These calculated values have been blurred a little, so none is exact

Task: estimate the approximate HSE06 result for Ca on Hf's site next to N on O's site in baddeleyite-type HfO2.
Answer: association energy for Ca_Hf(-2) + N_O(+4) → Ca_Hf–N_O(+2) 2.49 eV